# Approximate values from a learned model for real and hypothetical materials

Calculations on the Ta impurity in W at T = 550 K with ML-DFT (r2SCAN) yield an intergranular segregation free energy of -0.22 eV. With ML-RPBE, we obtain for the (11-20) surface of Y4GaC2Bi (P-6m2) an OOH adsorption energy (RPBE) of 1.59 eV. With ML-RPBE, we obtain for a cubic Ge2Ir6H(111) slab (Fm-3m) a RPBE adsorption energy of C of 1.64 eV. With ML-hybrid DFT (HSE06), we obtain for Co on Zn's site in CaZn2Sb2 (P-3m1) (remark: further charges may be stable) a (0/-1) acceptor level above the valence band of 0.22 eV. With ML-r²SCAN+rVV10 with HSE06 band edges, we obtain for the interface between CuPd(110) and MgAl2O4(001) a Schottky barrier Φn of 3.58 eV. With ML-DFT (r2SCAN), we obtain for a (110)-oriented surface of triclinic strontium cerium copper phosphide (Sr2Ce3Cu6P11) (P1) a γ_surf of 0.86 J m⁻². With ML-DFT (r2SCAN), we obtain for rhombohedral intermetallic Ti5TaIr4 (R-3m) a bulk modulus K of 226 GPa. Calculations on monoclinic HgSb2TeO9 (P21) with ML-DFT (r2SCAN) yield a high-frequency dielectric constant of 4.29. Calculations on CuAlTe2(110) on a HfC(100) substrate with ML-r²SCAN+rVV10 (remark: this method failed a lab check) yield a work of interfacial separation of 0.95 J m⁻². Calculations on amorphous Si67Ta17Sc16 oxynitride with 9% N with ML-hybrid DFT (HSE06) (remark: a learned potential made the glass) yield an estimated bandgap with tail states of 4.49 eV. With ML-r²SCAN+rVV10, we obtain for tetragonal intermetallic Ag2HgZn2 (P4/mbm) an E_f of 0.03 eV/atom. With ML-r²SCAN+rVV10, we obtain for triclinic C16H16O2Se (P-1) a CBM effective mass of 5.8 m_e. Calculations on hexagonal tin niobium sulfide (SnNb3S6) (P6322) with ML-PBEsol + SOC yield an electron-phonon resistivity at 300 K of 55 uOhm cm. With ML-hybrid DFT (HSE06), we obtain for monoclinic Rb2MoO2S2 (C2/c) a high-frequency dielectric constant of 3.23. With ML-r²SCAN+rVV10 with HSE06 band edges, we obtain for the Si3Ge(112) [diamond structure (110)]/Ba3V2O8(0001) heterointerface a valence band step from Ba3V2O8 to Si3Ge of 0.89 eV. With ML-DFT (r2SCAN), we obtain for trigonal Cr9In2Fe6Cu18Bi (P3m1) a modulus of rigidity of 47.7 GPa.